Surrogate-model predictions

Calculations on a Ta_{Si}-Ca_{Si} pair in β-Si3N4 with estimated HSE06 yield a binding energy (neutral defects, energy released on pairing) of 3.68 eV.
With ML-HSE06, we obtain for a defect pair of a vanadium interstitial defect and Si-site Zr in quartz (SiO2) [P3221, No. 154] a binding energy ((Zr_{Si}–vanadium_{i})^2+ formed from Zr_{Si}^0 + vanadium_{i}^2+, energy released on pairing) of 0.3 eV.
Calculations on an O_{i}-Zn_{Al} pair in α-Al2O3 with ML-estimated HSE06 yield a binding energy ((Zn_{Al}–O_{i})^2+ formed from Zn_{Al}^1+ + O_{i}^1+, energy released on pairing) of 0.37 eV.
Calculations on a Sn_{Si}-Sb_{C} pair in 4H-SiC with estimated HSE06 yield a binding energy ((Sb_{C}–Sn_{Si})^2+ formed from Sb_{C}^2+ + Sn_{Si}^0, energy released on pairing) of -0.3 eV.
With ML-predicted HSE06, we obtain for Sb on Zr's site next to interstitial H in monoclinic ZrO2 [P21/c] a binding energy (Fermi level at the host's own trapped hole's level, energy released on pairing) of -0.08 eV.
With ML-predicted HSE06, we obtain for Be on Ga's site next to Y on Ga's site in wurtzite GaN [P63mc] a binding energy ((Be_{Ga}–Y_{Ga})^0 formed from Be_{Ga}^0 + Y_{Ga}^0, energy released on pairing) of 0.36 eV.
With ML-estimated HSE06, we obtain for a Ni_{i}-Lu_{Hf} pair in baddeleyite-type HfO2 a binding energy ((Lu_{Hf}–Ni_{i})^1+ formed from Lu_{Hf}^1- + Ni_{i}^2+, energy released on pairing) of 0.68 eV.
With ML-estimated HSE06, we obtain for a Na_{i}-C_{i} pair in diamond (C) a binding energy ((C_{i}–Na_{i})^1- formed from C_{i}^2- + Na_{i}^1+, energy released on pairing) of 4.98 eV.